Surrogate-model predictions

compound & case & functional & result \\
\hline
wurtzite AlN & Zr_Al substitution beside scandium at an aluminum site & ML-predicted HSE06 & equilibrium binding energy at the conduction band's bottom 0.58 eV \\
bulk 2H-MoS2 & first-neighbour pair formed by the P-on-S substitution and As at a site normally held by S & ML-estimated HSE06 & neutral complex dissociation energy 0.43 eV \\